Neural-network predictions for known or invented materials

1. PbTiS2 in P63/mmc: ML-r2SCAN meta-GGA ΔE_f -1.2 eV/atom
2. TbSb3Se6 in P21/m: ML-r2SCAN+rVV10 ΔE_f -0.7 eV/atom